| compound | symmetry | system | functional | remark | result |
|---|---|---|---|---|---|
| AgNbO3/LaAlO3 on SrTiO3(001) | - | - | an ML model of a dielectric-dependent hybrid + SOC | this method failed a lab check | conduction band offset (LaAlO3 relative to AgNbO3) 2.40 eV |
| orthorhombic HfSi5B2 | Immm | - | ML-r²SCAN | - | free-carrier plasma frequency 4.25 eV |
| orthorhombic La2Si7C5N4F2 | Cmc2_1 | (010) face | ML-r²SCAN | - | surface energy γ 1.46 J/m2 |
| Fm-3m Au(111) on P21/c Pt5Se4(001) | - | - | ML-r2SCAN+rVV10 | this method failed a lab check | separation work 1.40 J/m2 |
| Ni | Im-3m | dilute Sc solute | ML-r²SCAN | - | dissolution energy from the elemental solute -0.88 eV |
| orthorhombic sodium palladium platinum telluride Na4PdPtTe4 | Pmc2_1 | - | ML-HSE | - | predicted bandgap 0.79 eV |
| cubic Mn24Fe5 intermetallic | I-43m | - | ML-r²SCAN | - | compression modulus 81 GPa |